Approximate values from a learned model for possibly hypothetical materials (not simulated directly):

When Na₂LiTc₃AgF₁₆ [P2/c, No. 13] is calculated with ML-HSE, the predicted smallest direct band-gap energy Eg,dir is 3.78 eV. When Sr₃Pd₃Pt₄Au₅ [Fmmm, No. 69] is calculated with ML-r²SCAN, the bulk modulus under hydrostatic loading is 122 GPa. We ran ML-r²SCAN on Cu₈Al₂S [C2/m, No. 12] and found that its ε2^inter(1 eV) is 34.5. When the (011) face of BaYbAgO₃ [P2₁/m, No. 11] (from the bulk band edges) is calculated with ML-r²SCAN, the conduction band minimum below the vacuum level is 2.41 eV. When phosphorus pentachloride [C2/m, No. 12] is calculated with ML-r2SCAN+rVV10 shifted to the HSE06 gap, the n at 589 nm is 1.95. We ran ML-r2SCAN shifted to the HSE06 gap on Na₂BaPa₂O₇ [I4/mmm, No. 139] and found that its refractive index along the c axis at 589 nm is 1.91. When the (112̄0) face of Sc₂Zn [P6̄2m, No. 189] is calculated with ML-r²SCAN, the half the trace of the surface stress tensor (tensile positive) is 0.67 N/m. We ran ML-r²SCAN on La2Cu7Al3 [P2/m] and found that its daylight transmission at 10 nm thickness is 33.7 %. We ran ML-r2SCAN+U shifted to the HSE06 gap on NiCo₂SnO₆ [P1, No. 1] and found that its predicted optical absorption onset relative to Eg is 0.124 eV. We ran ML-r2SCAN+U on Mg3TeO6 [R3] (at 300 K) and found that its phonon thermal diffusivity Dph is 4.2 mm²/s. When Ni3SnPd4Pb3Au [Pbcm] is calculated with ML-r²SCAN, the unscreened free-carrier plasma energy ħω_p is 4.13 eV. We ran ML-r2SCAN+U and HSE06 on SrLaVO₄ [I4mm, No. 107] and found that its largest squared electromechanical coupling coefficient for thickness vibration is 0.77 %.